1. monoclinic Y2Hf2ScGa15Ge13 (P21/c), (001)-oriented surface: ML-r2SCAN meta-GGA work function 4.6 eV
2. monoclinic AcZnIn (C2/m), (001)-oriented surface: ML-r2SCAN meta-GGA work function 3.0 eV